# Properties predicted by machine learning for possibly hypothetical materials (not first-principles results)

* rutile copper(II) fluoride (P42/mnm), (110) surface plane: ML-r²SCAN half the trace of the surface stress tensor (tensile positive) 1.0 N/m
* SrPtGeO6 (P-31c), (2-1-12) surface plane: ML-r²SCAN half the trace of the surface stress tensor (tensile positive) 0.5 N/m
* BeSe (F-43m), (210) surface: ML-r²SCAN half the trace of the surface stress tensor (tensile positive) -0.2 N/m
* yttrium gallium silicide (Y2Ga3Si) (Pmm2), (001) surface plane: ML-r²SCAN half the trace of the surface stress tensor (tensile positive) 0.7 N/m